formula & symmetry & case & functional & remark & result \\
\hline
monoclinic F6IrNa2 & No. 12 & - & ML-r²SCAN & - & splitting between the lowest CB and the next like-spin CB 2.50 eV \\
Ca4Be6RuC3O18 & Cmmm & at 300 K & ML-r²SCAN & - & constant-volume heat capacity 2.57 MJ/(m³ K) \\
monoclinic CdSeSrTe & No. 9 & calculated at 300 K & ML-r2SCAN+rVV10 & - & thermal-conductivity-weighted median phonon group velocity 1.40 km s⁻¹ \\
Al-N-C glass (35 at.% N and 21 at.% C, balance Al, 2.741 g/cm3) & - & - & ML-r2SCAN+rVV10 & a learned potential made the glass; the potential biases the coordination & average coordination number Z 3.9 \\
NbVO4 & C2221 & at 300 K & ML-r2SCAN+U & - & anharmonic phonon line width in % of frequency (heat-capacity-weighted average) 1.80 \\
tetragonal Mg3NbZr4 & No. 140 & (301) facet & ML-r²SCAN & - & mean in-plane tensile surface stress 1.03 N/m \\
CrTaO4 & I41md & - & ML-r2SCAN+U & - & largest site-resolved magnetic moment 2.44 μ_B \\
monoclinic Nb2NiRhS7 & No. 10 & - & ML-r2SCAN+rVV10 & - & largest frequency gap in the phonon band structure 5 cm^-1 \\
orthorhombic Ag3Ba3In8 & No. 71 & - & ML-r²SCAN & - & imaginary part of the interband dielectric function at 5 eV 3.91 \\
tetragonal Cu8InSe16Si3Zn4 & No. 121 & - & ML-r2SCAN+rVV10 & - & L* (CIELAB colour) 56.2 \\
PtRhGa & P4/mmm & - & ML-r²SCAN & - & average sound velocity 2.58 km s⁻¹ \\
monoclinic AsGeRuSe3Sr2Te2 & No. 5 & - & ML-r2SCAN and r2SCAN+rVV10 & - & clamped-ion polarisability 44.4 Å³ per formula unit \\
monoclinic C14H14Br2TaO4 & No. 15 & - & ML-r2SCAN+rVV10 shifted to the HSE06 gap & - & threshold energy for direct absorption of 1 per micrometer 2.28 eV \\
monoclinic HgMnO13Sr5TiW & No. 4 & - & ML-r²SCAN & - & averaged LO-phonon energy E_LO 59.4 meV \\
monoclinic Ga6Pd3V2 & No. 12 & - & ML-r²SCAN & - & unscreened free-carrier plasma energy ħω_p 2.70 eV \\
rhombohedral Cl8HgLi3Na3 & No. 166 & - & ML-r²SCAN & - & r2SCAN-calculated gap in the absence of spin-orbit effects 3.14 eV \\